NbV2O4 (Pbcm)
functional: ML-r2SCAN+U
m_h: 3.5 mₑ

As2S3O11 (P-1)
functional: ML-HSE06 hybrid DFT
ε_∞: 2.80

Ti6Zr2O2W (C2/m)
functional: ML-r2SCAN meta-GGA
plasma frequency ω_p: 2.52 eV

Ca1 Ga2 O6 (C2/m)
functional: ML-r2SCAN+U
electron effective mass: 1.11 mₑ

Ge1 Mn1 O6 Zn2 (P21/c)
functional: ML-r2SCAN+U
predicted bandgap energy: 1.89 eV

HfSiRu4O14 (C2/c)
functional: ML-r2SCAN meta-GGA
m_h: 3.3 mₑ

As1 Cd2 P3 Si2 (C2)
functional: ML-HSE06 hybrid DFT
predicted bandgap energy: 1.94 eV

melt-quenched amorphous Al0.51Si0.49O1.75
functional: ML-HSE06 hybrid DFT
remark: a learned potential made the glass
predicted band gap E_g including band-tail states: 5.69 eV

YLuO3/SrTiO3 on KTaO3(001)
functional: an ML model of a dielectric-dependent hybrid+SOC
remark: this method failed a lab check
conduction band lineup (second layer measured from the first layer): -3.06 eV

AgCdFeF6 (P-31c)
functional: ML-r2SCAN+U and HSE06
ε_∞: 2.45

antimony trifluoride (Imm2)
functional: ML-r2SCAN+rVV10
E_f: -2.47 eV atom⁻¹

Pm-3m KNiF3(110) on Fm-3m KBr(100)
functional: ML-r2SCAN+rVV10 with HSE06 band edges
valence band lineup (film measured from the substrate): -1.53 eV

Er3SiSe2 (Immm)
functional: ML-r2SCAN+rVV10
bulk modulus K: 84 GPa

Bi3 Cu1 Mg2 S6 Se6 Si1 (P-4m2)
functional: ML-r2SCAN meta-GGA
E_f: -0.65 eV atom⁻¹

PbSe (100) (Fm-3m) with a NiSi (001) (Pnma) overlayer
functional: ML-r2SCAN+rVV10 with HSE06 band edges
remark: this method failed a lab check
n-SBH: -0.27 eV

Im-3m K(110) on F-43m GaN(110)
functional: ML-r2SCAN+rVV10
remark: this method failed a lab check
ideal work of separation: 0.79 J/m²